Crystal; Functional; Remark; Density [g/cm³]
a-Ge40Ag32Te28; ML-r2SCAN+rVV10; a learned potential made the glass; 6.72
Co91B9 metallic glass; ML-DFT-r2SCAN; a learned potential made the glass; 8.68
amorphous As83Ba15Ta2 oxide; ML-r2SCAN+rVV10; a learned potential made the glass; 4.49
amorphous In43Zn39Ga18 oxide; ML-r2SCAN+rVV10; a learned potential made the glass; 6.16
a-Fe71Zr25O4; ML-DFT-r2SCAN; a learned potential made the glass; 7.28
a-Ge27In11Se62; ML-r2SCAN+rVV10; a learned potential made the glass; 4.65
Ni88Co4B5P3 metallic glass; ML-DFT-r2SCAN; a learned potential made the glass; 8.76
amorphous Fe70B10Ga11Ta9; ML-DFT-r2SCAN; a learned potential made the glass; 8.82
amorphous Ge19P10Si8Se63; ML-r2SCAN+rVV10; a learned potential made the glass; 3.81
a-Si0.92La0.08O1.524N0.29; ML-r2SCAN+rVV10; a learned potential made the glass; 2.77
amorphous Ag58Ga33Zn9 oxide; ML-r2SCAN+rVV10; a learned potential made the glass; 6.54
Co63Fe18Si19 metallic glass; ML-DFT-r2SCAN; a learned potential made the glass; 7.81
amorphous Zr36As21Te43; ML-r2SCAN+rVV10; a learned potential made the glass; 5.70
Cu71Ca24B5 metallic glass; ML-DFT-r2SCAN; a learned potential made the glass; 5.55
amorphous Si70Al14La9B7 oxynitride with 38% N; ML-r2SCAN+rVV10; a learned potential made the glass; 3.11
a-Sb30Si4Te59Se7; ML-r2SCAN+rVV10; a learned potential made the glass; 5.61
amorphous 24.2In2O3-41WO3-34.8GeO2 (mol%); ML-r2SCAN+rVV10; a learned potential made the glass; 5.88
Cu68Zr32 metallic glass; ML-DFT-r2SCAN; a learned potential made the glass; 7.89
amorphous Zr76K21Ti3; ML-DFT-r2SCAN; a learned potential made the glass; 4.89
amorphous Si62Zr24Ni14 oxide; ML-r2SCAN+rVV10; a learned potential made the glass; 3.20
amorphous Si74N26 oxynitride with 48% N; ML-r2SCAN+rVV10; a learned potential made the glass; 3.11
amorphous Zr93Ni7 oxide; ML-r2SCAN+rVV10; a learned potential made the glass; 5.55
amorphous Hf48Ti29Si23 oxide; ML-r2SCAN+rVV10; a learned potential made the glass; 6.19
amorphous 70.8In2O3-17.9Ga2O3-11.3HfO2 (mol%); ML-r2SCAN+rVV10; a learned potential made the glass; 6.81
amorphous Al54Ni25Ti21 oxide; ML-r2SCAN+rVV10; a learned potential made the glass; 3.79
amorphous La46In15Ge9Te30; ML-r2SCAN+rVV10; a learned potential made the glass; 6.23
amorphous 20.5Ga2O3-33.7SnO2-27.7ZrO2-18.1ZnO (mol%); ML-r2SCAN+rVV10; a learned potential made the glass; 5.78
amorphous Y89Mg6Hf5 oxynitride with 28% N; ML-r2SCAN+rVV10; a learned potential made the glass; 5.22
a-Mo49Y19N20Sr12; ML-DFT-r2SCAN; a learned potential made the glass; 6.40
Ni58Ta29P13 metallic glass; ML-DFT-r2SCAN; a learned potential made the glass; 11.77
amorphous 37In2O3-63SiO2 (mol%); ML-r2SCAN+rVV10; a learned potential made the glass; 4.75
amorphous 30.7Al2O3-40.5HfO2-28.8ZrO2 (mol%); ML-r2SCAN+rVV10; a learned potential made the glass; 6.02